formula & theory & remark & work of separation (WoS) [J m-2] \\
\hline
interface between Ti(0001) and Ca-terminated CaSnO3(010) & ML-r²SCAN+rVV10 & this method failed a lab check & 2.37 \\
interface between Pt(001) and NbC(001) & ML-r²SCAN+rVV10 & this method failed a lab check & 3.49 \\
interface between Bi(0001) and Pt2Si(112) & ML-r²SCAN+rVV10 & this method failed a lab check & 1.22 \\
interface between TiN(001) and HfGeO4(112) & ML-r²SCAN+rVV10 & this method failed a lab check & 1.86 \\
interface between NiAl(110) and Ni2B(101) & ML-r²SCAN+rVV10 & this method failed a lab check & 3.85 \\
interface between Ce(111) and Li3PO4(110) & ML-r²SCAN+rVV10 & this method failed a lab check & 0.70 \\
interface between RuAl(110) and Sr-terminated SrSnO3(010) & ML-r²SCAN+rVV10 & this method failed a lab check & 0.94 \\
interface between Ta(110) and TaSi2(0001) & ML-r²SCAN+rVV10 & this method failed a lab check & 5.13 \\
interface between Bi(0001) and VC(110) & ML-r²SCAN+rVV10 & this method failed a lab check & 1.52 \\
interface between CuPd(110) and Ca-terminated CaZrO3(010) & ML-r²SCAN+rVV10 & this method failed a lab check & 1.21 \\
interface between Re(0001) and Ti2N(101) & ML-r²SCAN+rVV10 & this method failed a lab check & 3.71 \\
interface between In(101) and BeAl2O4(101) & ML-r²SCAN+rVV10 & this method failed a lab check & 0.71 \\
interface between Al(001) and Si-terminated La2SiO5(010) & ML-r²SCAN+rVV10 & this method failed a lab check & 0.87 \\
interface between Pd(001) and Mo2N(001) & ML-r²SCAN+rVV10 & this method failed a lab check & 3.75 \\
interface between Ga(010) and MoSi2(101) & ML-r²SCAN+rVV10 & this method failed a lab check & 2.37 \\
Sr(111) on SrO-ended SrTiO3(001) (cubic perovskite structure) & ML-r²SCAN+rVV10 & this method failed a lab check & 1.04 \\
interface between Pb(111) and Sr-terminated SrZrO3(101) & ML-r²SCAN+rVV10 & this method failed a lab check & 0.56 \\
interface between Ni(111) and Nb2C(01−11) & ML-r²SCAN+rVV10 & this method failed a lab check & 4.18 \\
interface between Sr(111) and CaF2(111) & ML-r²SCAN+rVV10 & this method failed a lab check & 0.38 \\
Cu(001) on HfSi2(101) (C49 structure) & ML-r²SCAN+rVV10 & this method failed a lab check & 3.06 \\
interface between TiAl(101) and Mo-terminated MoB2(0001) & ML-r²SCAN+rVV10 & this method failed a lab check & 4.61 \\
Zn(0001) on Zr-ended ZrB2(0001) (aluminium diboride structure) & ML-r²SCAN+rVV10 & this method failed a lab check & 3.38 \\
Mg(0001) on ReB2(11−20) (rhenium diboride structure) & ML-r²SCAN+rVV10 & this method failed a lab check & 3.12 \\
Re(0001) on SrF2(111) (fluorite structure) & ML-r²SCAN+rVV10 & this method failed a lab check & 0.55 \\
interface between Rh(111) and C-terminated MoC(0001) & ML-r²SCAN+rVV10 & this method failed a lab check & 6.02 \\
interface between Cu(001) and LaOCl(001) & ML-r²SCAN+rVV10 & this method failed a lab check & 0.49 \\
interface between Pb(001) and ZnAl2O4(001) & ML-r²SCAN+rVV10 & this method failed a lab check & 0.41 \\
Re(0001) on TiSi(001) (FeB structure) & ML-r²SCAN+rVV10 & this method failed a lab check & 4.14 \\
interface between Mo(110) and CoSi2(110) & ML-r²SCAN+rVV10 & this method failed a lab check & 4.69 \\
interface between Cd(0001) and TiO2-terminated BaTiO3(001) & ML-r²SCAN+rVV10 & this method failed a lab check & 0.73 \\
interface between Ni(001) and CaZrO3(001) & ML-r²SCAN+rVV10 & this method failed a lab check & 1.74 \\
interface between Pb(001) and B2O3(01−11) & ML-r²SCAN+rVV10 & this method failed a lab check & 0.20 \\